Estimates, from a fitted model

For each compound: ML-estimated fundamental gap [eV]; ML-estimated maximum zone-centre phonon frequency [wavenumbers]
AuRbS2Zn is 2.9 358
Eu4.9Sr0.1Pb3S12 is 1.3 312
CdCu2GeSe1.9S2.1 is 1.7 362
HgRh2S4 is 1.1 386
Rb3BaCr9Fe2S18 is 0.9 408
Cr3GdIn4S12 is 1.2 370
NaCdH3 is 3.8 1455
Cd5In2Te8 is 1.4 168
RbI0.8Br0.2 is 5.8 88.9
CsInSe6Si2 is 2.4 509
EuGdO9W2 is 3.7 923
Al0.1Zn1.1Fe1.7Ge0.1O4 is 2.2 705
K5Ga2Te6 (Cmc21) is 1.9 216
CaSc2Se4 (Fd-3m) is 1.9 281
K0.7Rb1.3In2SeS3 (C2/c) is 2.8 343
Pb1.69Sn1.31O4 is 2.7 659